Estimated by a model fitted to DFT

| formula | functional | remark | result |
|---|---|---|---|
| TiAl (101) [P4/mmm]/MgF2 (100) [P4_2/mnm] | estimated r2SCAN+rVV10 | this method failed a lab check: work of separation | work of interfacial separation 0.5 J/m2 |
| Pnma NdScO3(001) on P43212 Cu2S(101) | estimated r2SCAN+rVV10 | - | work of interfacial separation 0.98 J/m2 |
| Fm-3m Co2MnGa(100) on P-43m Cu3NbS4(100) | estimated r2SCAN+rVV10 | this method failed a lab check: work of separation | work of interfacial separation 1.94 J/m2 |
| TaSe3 (001) [P2_1/m]/BaBiO3 (111) [C2/m] | estimated r2SCAN+rVV10 | this method failed a lab check: work of separation | work of interfacial separation 0.86 J/m2 |
| R-3m Y2C(10-14) on Fm-3m Cu(100) | estimated r2SCAN+rVV10 | - | work of interfacial separation 2.35 J/m2 |
| GeTe (111) [Fm-3m]/Sr4P2O (101) [I4/mmm] | estimated r2SCAN+rVV10 | - | work of interfacial separation 1.03 J/m2 |
| Nb (100) [Im-3m]/Ca2SnO4 (010) [Pbam] | estimated r2SCAN+rVV10 | this method failed a lab check: work of separation | work of interfacial separation 3.51 J/m2 |
| PdCoO2 (0001) [R-3m]/Ta (110) [Im-3m] | estimated r2SCAN+rVV10 | - | work of interfacial separation 6.16 J/m2 |
| TiGe2 (111) [Fddd]/Mg (0001) [P6_3/mmc] | estimated r2SCAN+rVV10 | - | work of interfacial separation 1.52 J/m2 |
| LaH2 (110) [Fm-3m]/V2AlC (0001) [P6_3/mmc] | estimated r2SCAN+rVV10 | - | work of interfacial separation 1.52 J/m2 |
| TaB2 (0001) [P6/mmm]/IrO2 (101) [P4_2/mnm] | estimated r2SCAN+rVV10 | - | work of interfacial separation 5.73 J/m2 |
| ZnS (110) [F-43m]/K3OI (100) [Pm-3m] | estimated r2SCAN+rVV10 | - | work of interfacial separation 0.95 J/m2 |
| Hf(0001) on Ta2O5(111) (B-type pentoxide structure) | estimated r2SCAN+rVV10 | this method failed a lab check: a work of adhesion's change between two substrates | work of separation (WoS) 2.77 J/m2 |
| La (0001) [P6_3/mmc]/LaB6 (111) [Pm-3m] | estimated r2SCAN+rVV10 | - | work of interfacial separation 2.11 J/m2 |
| TiNiSn (100) [F-43m]/SrZrO3 (010) [Pnma] | estimated r2SCAN+rVV10 | - | work of interfacial separation 1.57 J/m2 |
| SrHg (111) [Pm-3m]/Cu (111) [Fm-3m] | estimated r2SCAN+rVV10 | - | work of interfacial separation 1.94 J/m2 |